Machine-learning estimates, not calculations

## PbS (100) (Fm-3m) with a KPrTe2 (10-14) (R-3m) overlayer
ML-r2SCAN+rVV10 results
work of separation: 0.4 J/m²

## Pm-3m RuAl(100) on P63/mmc Ti(10-10)
ML-r2SCAN+rVV10 results
work of separation: 7.3 J/m²

## Fm-3m Cu(100) on Im-3m Mo(100)
ML-r2SCAN+rVV10 results
work of separation: 3.7 J/m²

## LaPb3 (111) (Pm-3m) with a Nb3Se4 (11-20) (P6_3/m) overlayer
ML-r2SCAN+rVV10 results
work of separation: 0.9 J/m²

## Ba3MgNb2O9 (11-20) (P-3m1) with a Mo3Te4 (01-12) (R-3) overlayer
ML-r2SCAN+rVV10 results
remark: this method failed a lab check: work of separation
work of separation: 0.8 J/m²

## ZnSb (100) (Pbca) with a SrPd2 (100) (Fd-3m) overlayer
ML-r2SCAN+rVV10 results
remark: this method failed a lab check: work of separation
work of separation: 1.9 J/m²

## Bi4Si3O12 (110) (I-43d) with a CoSi2 (110) (Fm-3m) overlayer
ML-r2SCAN+rVV10 results
remark: this method failed a lab check: work of separation
work of separation: 1.2 J/m²

## GdVO4 (110) (I4_1/amd) with a NdZn (110) (Pm-3m) overlayer
ML-r2SCAN+rVV10 results
remark: this method failed a lab check: work of separation
work of separation: 1.6 J/m²

## HoTl (110) (Pm-3m) with a PdSb2 (110) (Pa-3) overlayer
ML-r2SCAN+rVV10 results
work of separation: 2.3 J/m²

## WSi2 (001) (I4/mmm) with a MoP (10-10) (P-6m2) overlayer
ML-r2SCAN+rVV10 results
work of separation: 3.2 J/m²

## Ag2SO4 (111) (Fddd) with a Zr (10-10) (P6_3/mmc) overlayer
ML-r2SCAN+rVV10 results
remark: this method failed a lab check: work of separation
work of separation: 3.5 J/m²

## Immm Rb2PtS2(001) on P42/mnm SnO2(110)
ML-r2SCAN+rVV10 results
work of separation: 0.7 J/m²